Estimated by a model fitted to DFT

According to surrogate r2SCAN+rVV10, tetragonal Ta2B (101) with an orthorhombic Hf3AlN (001) overlayer has a work of interfacial separation of 3.71 J/m^2.

At the surrogate r2SCAN+rVV10 level, Fm-3m InTe(111) on R-3m NaTmS2(10-14) (remark: this method failed a lab check: work of separation) shows a work of interfacial separation of 0.64 J/m^2.

According to surrogate r2SCAN+rVV10, orthorhombic ScGe (010) with a rhombohedral Ni3S2 (01-12) overlayer has a work of interfacial separation of 2.86 J/m^2.

According to surrogate r2SCAN+rVV10, the Si-terminated La2SiO5 (010)–Cd (0001) interface (remark: this method failed a lab check: a work of adhesion's change between two substrates) has a work of separation (WoS) of 0.43 J/m^2.

According to surrogate r2SCAN+rVV10, cubic ScPt (110) with a cubic CoSi2 (111) overlayer has a work of interfacial separation of 3.1 J/m^2.

According to surrogate r2SCAN+rVV10, orthorhombic In4Se3 (010) with a cubic SrS (100) overlayer has a work of interfacial separation of 0.28 J/m^2.

At the surrogate r2SCAN+rVV10 level, orthorhombic Ag2SO4 (011) with a cubic RbGeI3 (110) overlayer shows a work of interfacial separation of 0.4 J/m^2.

At the surrogate r2SCAN+rVV10 level, P-3m1 ZrTe2(0001) on I4/mcm SrS2(112) (remark: this method failed a lab check: work of separation) shows a work of interfacial separation of 0.39 J/m^2.

At the surrogate r2SCAN+rVV10 level, hexagonal Nb3S4 (11-20) with a hexagonal Zr (0001) overlayer shows a work of interfacial separation of 2.84 J/m^2.

According to surrogate r2SCAN+rVV10, cubic La (111) with a CrB-type TaB (010) overlayer has a work of interfacial separation of 3.5 J/m^2.

At the surrogate r2SCAN+rVV10 level, hexagonal Be (10-10) with a cubic LaPb3 (100) overlayer shows a work of interfacial separation of 2.12 J/m^2.

At the surrogate r2SCAN+rVV10 level, P4/mmm NbRu(101) on Immm Ti3B4(001) shows a work of interfacial separation of 3.96 J/m^2.

At the surrogate r2SCAN+rVV10 level, delafossite PtCoO2 (0001) with a hexagonal CuS (0001) overlayer shows a work of interfacial separation of 3.37 J/m^2.

At the surrogate r2SCAN+rVV10 level, Fm-3m ZrB12(100) on Pm-3m K3OI(100) (remark: this method failed a lab check: work of separation) shows a work of interfacial separation of 2.39 J/m^2.

At the surrogate r2SCAN+rVV10 level, cubic BeSe (110) with an orthorhombic RbO (011) overlayer shows a work of interfacial separation of 0.31 J/m^2.

At the surrogate r2SCAN+rVV10 level, Fd-3m PrPt2(111) on Pm-3m SrHg(111) shows a work of interfacial separation of 2.64 J/m^2.

At the surrogate r2SCAN+rVV10 level, hexagonal WSe2 (0001) with a delafossite PtCoO2 (01-12) overlayer (remark: this method failed a lab check: work of separation) shows a work of interfacial separation of 0.54 J/m^2.

At the surrogate r2SCAN+rVV10 level, Fm-3m Al(100) on Pnma MgB4(100) (remark: this method failed a lab check: work of separation) shows a work of interfacial separation of 1.31 J/m^2.

At the surrogate r2SCAN+rVV10 level, cubic SrZrO3 (110) with a pyrite-type PdAs2 (110) overlayer (remark: this method failed a lab check: work of separation) shows a work of interfacial separation of 1.17 J/m^2.

At the surrogate r2SCAN+rVV10 level, hexagonal NiSb (0001) with a hexagonal SrAg5 (0001) overlayer shows a work of interfacial separation of 2.1 J/m^2.

At the surrogate r2SCAN+rVV10 level, Cmcm ScSi(010) on P6/mmm MgB2(10-11) shows a work of interfacial separation of 1.98 J/m^2.

At the surrogate r2SCAN+rVV10 level, orthorhombic Na3AgO2 (110) with a cubic Ir (100) overlayer (remark: this method failed a lab check: work of separation) shows a work of interfacial separation of 1.63 J/m^2.

According to surrogate r2SCAN+rVV10, PbFCl-type LaSF (001) with an orthorhombic Pd3Te2 (010) overlayer (remark: this method failed a lab check: work of separation) has a work of interfacial separation of 1.06 J/m^2.

According to surrogate r2SCAN+rVV10, hexagonal Ta2AlC (0001) with a delafossite PtCoO2 (01-12) overlayer has a work of interfacial separation of 4.35 J/m^2.